{"compound": "ordered Hf0.5Ti0.5S2", "space_group": "P-1, no. 2", "system": "migration of the sulfur vacancy, ion charge: -2, path: the easiest", "method": "ML-r2SCAN on a learned potential's paths", "barrier height for migration [eV]": 1.23}
{"compound": "S", "space_group": "P3121, no. 152", "system": "migration of the sulfur vacancy, path: the easiest", "method": "ML-r2SCAN+rVV10 on a learned potential's paths", "barrier height for migration [eV]": 0.67}